# Estimates from a network trained on simulations for possibly hypothetical materials (not simulated directly)

With ML-r2SCAN, we obtain for VNiCo2 in Pnma a lowest plasma frequency ω_p of 2.1 eV. Calculations on Sc3C5 in P4/mmm with ML-r2SCAN yield a lowest plasma frequency ω_p of 2.1 eV. With ML-r2SCAN, we obtain for Nb2VAu2 in I4/mmm a lowest plasma frequency ω_p of 3.1 eV. Calculations on InCu19Pd7Pt8 in Cm with ML-r2SCAN yield a lowest plasma frequency ω_p of 4.2 eV. Calculations on Ni4GeB in C2/c with ML-r2SCAN yield a lowest plasma frequency ω_p of 3.6 eV. Calculations on Zn4InP10 in R3m with ML-r2SCAN yield a lowest plasma frequency ω_p of 1.5 eV. Calculations on Hf6GdIr5 in Cmmm with ML-r2SCAN yield a lowest plasma frequency ω_p of 2.7 eV. With ML-r2SCAN, we obtain for Ta2CrFe3 in R-3m a lowest plasma frequency ω_p of 2.5 eV.